Machine-learning estimates, not calculations

| formula | symmetry | system | theory | result |
|---|---|---|---|---|
| monoclinic HfO2 | P21/c | W on Hf's site next to W on Hf's site | ML-estimated hybrid DFT (HSE06) | binding energy for EF at the CBM (> 0 is attractive) -0.29 eV |
| Si | - | interstitial carbon atom neighboring an interstitial nickel atom (C_i–Ni_i) | estimated hybrid DFT (HSE06) | binding energy for C_i^{0} + Ni_i^{0} ⇌ (C_i–Ni_i)^{0} (> 0 is attractive) 0.88 eV |
| α-Al2O3 | R-3c | vacancy of Al next to interstitial Cu | ML-hybrid DFT (HSE06) | binding energy for EF at midgap (> 0 is attractive) 2.83 eV |
| 3C-CSi | F-43m | beryllium-on-carbon substitution neighboring a nitrogen-on-silicon substitution (BeC–NSi) | ML-hybrid DFT (HSE06) | binding energy for EF at midgap (> 0 is attractive) 2.82 eV |